Rough figures, taken from calculations and perturbed at random

Calculations on the Ge-Cl pair (GeZr–ClO) in m-ZrO2 with approximate DFT-HSE06 (remark: Cl_O–Ge_Zr(+5) may not be converged; the host may rearrange around Cl_O–Ge_Zr(+5)) yield a trap depth E_c − E_t (+5/+1) of 4.42 eV. With approximate DFT-HSE06, we obtain for a vacancy of N next to interstitial H in h-BN (P63/mmc) a trap depth E_c − E_t (0/−1) of 0.42 eV. Calculations on the O-As pair (O_i–As_Si) in alpha-quartz SiO2 (P3221, trigonal) with approximate DFT-HSE06 (remark: the host may rearrange around As_Si–O_i(-3); As_Si–O_i(-3) may not be converged) yield a trap depth E_c − E_t (−1/−3) of 1.19 eV. Calculations on the N-Ge pair (NSi–GeSi) in Si with approximate DFT-HSE06 yield a trap depth E_c − E_t (+1/0) of 0.45 eV.